Surrogate-model predictions

1. polar orthorhombic HfO$_2$, $\mathrm{V_{O}}$-mediated $\mathrm{P_{O}}$ diffusion, charge state -1: ML-r2SCAN migration barrier 2.86 eV
2. zinc-blende SiC, $\mathrm{B_{Si}}$-$\mathrm{Mg_{C}}$ associate: surrogate HSE06 pair binding energy for $\mathrm{B_{Si}}^{-1}$ + $\mathrm{Mg_{C}}^{+1}$ ⇌ ($\mathrm{B_{Si}}$–$\mathrm{Mg_{C}}$)$^{0}$ (positive = bound) 2.51 eV
3. θ-Al2O3 (C2/m), Sc on Al's site next to Si on Al's site: estimated HSE06 (remark: shallow levels aren't counted) E(+1/-1) - E$_{VBM}$ 5.91 eV
4. GaN, $\mathrm{Zr_{i}}$ migration, charge state +2: estimated r2SCAN migration barrier 1.62 eV